Surrogate-model predictions for materials that may not exist (not simulated directly)

Pd3CuAl4 (P4/mmm) | ML-r2SCAN | predicted VBM–CBM gap 0.00 eV